Within ML-r2SCAN+rVV10, orthorhombic Cd4Si2RuRh in Immm, orthorhombic is found to have an interband part of Im ε(ω) at a photon energy of 1.25 eV of 16.5.
Ba7Zn5InSn2Pd in I4mm was studied in ML-r²SCAN, where its interband part of Im ε(ω) at a photon energy of 1.25 eV equals 23.7.